Calculated results with some random noise added

Crystal, Symmetry, System, Theory, Remark, Result
4H-SiC, -, first-neighbour pair formed by substitutional Al on the Si site and a single Be atom replacing Si, approximate HSE06, -, thermodynamic charge transition level (-1/-2) from the valence band 1.32 eV
HfO2, Pca21, O atom at an interstitial site beside Zr substituting for Hf, approximate HSE06, the host may rearrange around Zr_Hf–O_i(+2); the host may rearrange around O_i(+2), binding energy (Fermi level at the host's own trapped hole's level) -0.39 eV